According to ML-r2SCAN meta-GGA, Zr2PdAu in P21/m has a Poisson ratio of 0.375.
According to ML-r2SCAN meta-GGA, Pd2Pt3Sn2 in C2/m has a Poisson ratio of 0.405.
According to ML-r2SCAN meta-GGA, La2ZnSi3 in Fmmm has a Poisson ratio of 0.213.
At the ML-r2SCAN meta-GGA level, Tb2OSe2 in P21/c shows a Poisson ratio of 0.295.
At the ML-r2SCAN meta-GGA level, BaCaRu2Si2 in P4mm shows a Poisson ratio of 0.212.
According to ML-r2SCAN meta-GGA, Sr2Rh4InSn3 in P-4m2 has a Poisson ratio of 0.365.
According to ML-r²SCAN+rVV10, SnB2Te4 in Cccm has a Poisson ratio of 0.250.
According to ML-r2SCAN meta-GGA, BaCu8Ga3 in R3m has a Poisson ratio of 0.358.
According to ML-r2SCAN meta-GGA, Y2Au3Ni2 in Cmmm has a Poisson ratio of 0.360.
According to ML-r2SCAN meta-GGA, Sr3CuNi5Ge4Pd6 in P2 has a Poisson ratio of 0.339.
At the ML-r2SCAN meta-GGA level, Zr2PdCu3Sn2 in P-4m2 shows a Poisson ratio of 0.354.
According to ML-r2SCAN meta-GGA, Zr5Si2As in I4/mcm has a Poisson ratio of 0.249.
At the ML-r2SCAN meta-GGA level, Pd3CuIn4 in Im-3m shows a Poisson ratio of 0.390.
At the ML-r2SCAN meta-GGA level, La3Ni3Si2 in P-3m1 shows a Poisson ratio of 0.358.
According to ML-r2SCAN meta-GGA, GaSb5As3Se in Cmcm has a Poisson ratio of 0.282.
According to ML-r2SCAN meta-GGA, Nb2VHf3 in R-3m has a Poisson ratio of 0.322.
At the ML-r2SCAN meta-GGA level, Pd5LiAl6 in Cmmm shows a Poisson ratio of 0.319.
According to ML-r2SCAN meta-GGA, CsTi2TaS6 in P63/mcm has a Poisson ratio of 0.261.
At the ML-r²SCAN+rVV10 level, YP2S6 in C2/m shows a Poisson ratio of 0.291.
According to ML-r2SCAN meta-GGA, Bi3IrC4 in Immm has a Poisson ratio of 0.285.
At the ML-r2SCAN meta-GGA level, Sc5Ir6Al in Immm shows a Poisson ratio of 0.291.
At the ML-r2SCAN meta-GGA level, Y3SnB in Pm-3m shows a Poisson ratio of 0.181.
According to ML-r2SCAN meta-GGA, La3ZnSr2Si3 in P-62m has a Poisson ratio of 0.260.
According to ML-r2SCAN meta-GGA, U3PdAl4 in P4/mmm has a Poisson ratio of 0.278.